# Learned estimates of DFT results for possibly hypothetical materials

1. cubic YAl3N4 in Pm-3m, Al vacancy (VAl): ML-DD-RSH-CAM (remark: further charges may be stable) transition level above valence band (+1/0) 0.74 eV
2. orthorhombic Gd2Zn2O5 in Pnma, substitutional Ni impurity at the Zn site (NiZn): ML-r2SCAN with HSE06 band edges (remark: further charges may be stable) transition level above valence band (+1/0) 1.17 eV
3. trigonal Sr5In2N7 in P3, substitutional Te impurity at the N site (TeN): ML-hybrid DFT (HSE06) (remark: further charges may be stable) transition level above valence band (+1/0) 0.83 eV
4. B2SiO5 in P21/c, Si vacancy: ML-hybrid DFT (HSE06) (remark: further charges may be stable) transition level above valence band (+1/0) 2.18 eV
5. trigonal PGaTeO6 in P312, substitutional Si impurity at the Ga site (SiGa): ML-DD-RSH-CAM (remark: further charges may be stable) transition level above valence band (+1/0) 4.02 eV
6. orthorhombic NaP in P2_12_12_1, substitutional Se impurity at the P site (SeP): ML-r2SCAN with HSE06 band edges (remark: further charges may be stable) transition level above valence band (+1/0) 0.72 eV
7. monoclinic Ba2CaAl2P4 in C2/m, substitutional O impurity at the P site (OP): ML-r2SCAN+rVV10 with HSE06 band edges (remark: further charges may be stable) transition level above valence band (+1/0) 1.01 eV
8. tetragonal Cd2GeSiP4 in I-4, substitutional Sb impurity at the Ge site (SbGe): ML-hybrid DFT (HSE06) (remark: further charges may be stable) transition level above valence band (+1/0) 1.60 eV